Estimated by a model fitted to DFT

Compound; Space group; Case; Method; Remark; Result
diamond cubic silicon; Fd-3m; interstitial vanadium paired with platinum at a substitutional site; estimated hybrid DFT (HSE06); shallow levels aren't counted; (+/0) CTL above the VBM 0.62 eV
theta-aluminium oxide; -; phosphorus-carbon pair (P_Al–C_O); surrogate hybrid DFT (HSE06); -; binding energy of the complex (C_O^2+ + P_Al^2+ → (C_O–P_Al)^4+, energy cost of separating the pair) -0.76 eV
IGZO; P2/m; lithium-yttrium pair (Li_i–Y_Ga), an ordered alloy; ML-hybrid DFT (HSE06); -; binding energy of the complex (Y_Ga^0 + Li_i^+ → (Y_Ga–Li_i)^+, energy cost of separating the pair) 0.11 eV
diamond-cubic germanium; -; selenium-aluminum pair (Se_Ge–Al_Ge); ML-estimated hybrid DFT (HSE06); -; binding energy of the complex (neutral pair from neutral constituents, energy cost of separating the pair) 1.74 eV